| compound | space group | theory | result |
|---|---|---|---|
| CoSb2F12 | P-1 | ML-r²SCAN+U+rVV10 and HSE06 | refraction index 1.48 |
| Ba₈Sb₅Br | I-4 | ML-r²SCAN+SOC | spin splitting of the conduction band 0 meV |